Learned estimates of DFT results for possibly hypothetical materials

tetragonal Li3SnSi2 [I41/a, #88] was studied in ML-rev-vdW-DF2, where its estimated band gap E_g equals 0.00 eV. Within ML-r²SCAN, orthorhombic Pd3Ag2Au3 [Immm, #71] is found to have a formation enthalpy of -0.11 eV atom⁻¹. Within ML-r²SCAN, tetragonal Ag2CaSnO4 [I-4, #82] is found to have an optical dielectric constant calculated with r2SCAN of 4.57. low-temperature Ru2Ge3 was studied in ML-r²SCAN, where its r2SCAN-BTE orientationally averaged lattice thermal conductivity at room temperature in the isotopically pure limit equals 3.03 W m⁻¹ K⁻¹. monoclinic ScNp2Br6 [C2/m, #12] was studied in ML-r²SCAN+rVV10, where its m_e* equals 4.0 m₀. Within ML-RPBE, the rhombohedral V2Mn3CoSi2(20-25) surface [R3m, #160] is found to have a RPBE ΔE_ads(*N) of -1.64 eV. monoclinic ordered VTe0.5Se0.5 [P21/c, #14] was studied in ML-r²SCAN, where its formation enthalpy equals -0.75 eV atom⁻¹. a ScPt3(100) contact to BiInO3(110) was studied in ML-r²SCAN+rVV10 with HSE06 band edges (remark: this method failed a lab check), where its E_c − E_F at the interface equals 1.81 eV.